Crystal & Symmetry & Method & Modulus of rigidity (G) [GPa] \\
\hline
Ba2AlRuO6 & C2/m & ML-r²SCAN & 76 \\
Sr2RuO6 & P42/mnm, tetragonal & ML-r²SCAN & 28 \\